Calculated results with some random noise added

approximate HSE06 run on sapphire (Al2O3), Mg on Al's site next to interstitial Cu (remark: Mg_Al–Cu_i can rearrange into a lower defect) finished: ε(+1/0) − E_V = 3.16 eV